TiGe$_{8}$N$_{12}$ (P2$_{1}$/m); ML-r²SCAN; modulus of rigidity (G): 90 GPa
Ga$_{7}$AlAs$_{8}$ (gallium aluminum arsenide) (F$\bar{4}$3m), lead replacing arsenic ($\mathrm{Pb_{As}}$); an ML model of the study of a defect (r²SCAN, against HSE06's band edges) (remark: further charges may be stable); E$_{form}$ (mid-gap Fermi level, growth conditions favoring the defect): 1.40 eV